Surrogate-model predictions

monoclinic HfO2 (P2_1/c), Ta-Se pair (Ta(Hf)–Se(O)) by estimated DFT-HSE06 -> binding energy (positive if they attract) (Se_O(0) + Ta_Hf(0) → Se_O–Ta_Hf(0)) 0.4 eV
wurtzite AlN, Re-Hf pair (Re(Al)–Hf(Al)) by ML-estimated DFT-HSE06 -> binding energy (positive if they attract) (Fermi level at the valence band's top) -1.63 eV
bixbyite In2O3 (Ia-3), Si on O's site next to Sn on In's site by ML-estimated DFT-HSE06 -> binding energy (positive if they attract) (Fermi level at the conduction band's bottom) 0.85 eV
4H-SiC, Cu-Co pair (Cu(i)–Co(Si)) by ML-estimated DFT-HSE06 -> binding energy (positive if they attract) (Co_Si(0) + Cu_i(+1) → Co_Si–Cu_i(+1)) 0.72 eV
θ-Al2O3 (C2/m), C on O's site next to Lu on Al's site by surrogate DFT-HSE06 -> binding energy (positive if they attract) (C_O(+4) + Lu_Al(+1) → C_O–Lu_Al(+5)) 0.64 eV
zinc blende Si0.5Ge0.5, N-Li pair (N(i)–Li(Ge)), long-range-ordered alloy by ML-estimated DFT-HSE06 -> binding energy (positive if they attract) (Li_Ge(-1) + N_i(0) → Li_Ge–N_i(-1)) 1.7 eV
2H-WSe2 (P6_3/mmc), F-Be pair (F(i)–Be(i)) by ML-predicted DFT-HSE06 -> binding energy (positive if they attract) (Be_i(+2) + F_i(-1) → Be_i–F_i(+1)) 1.03 eV
Si-I, K-N pair (K(i)–N(Si)) by ML-DFT-HSE06 -> binding energy (positive if they attract) (N_Si(-1) + K_i(+1) → N_Si–K_i(0)) 1.21 eV
beta-Si3N4 (P63/m), Lu on Si's site next to interstitial Mn by surrogate DFT-HSE06 -> binding energy (positive if they attract) (between neutral defects) 3.38 eV
β-Ga2O3, Zr-Zr pair (Zr(Ga)–Zr(Ga)) by ML-DFT-HSE06 -> binding energy (positive if they attract) (Zr_Ga(+1) + Zr_Ga(+1) → Zr_Ga–Zr_Ga(+2)) -0.31 eV
ordered Hf0.5Zr0.5O2 (Pc), La-Br pair (La(Zr)–Br(O)), long-range-ordered alloy by estimated DFT-HSE06 -> binding energy (positive if they attract) (Fermi level at the host's own trapped hole's level) 0.61 eV
zinc blende BAs, Ti-Re pair (Ti(B)–Re(B)) by surrogate DFT-HSE06 -> binding energy (positive if they attract) (Re_B(+1) + Ti_B(+1) → Re_B–Ti_B(+2)) -0.05 eV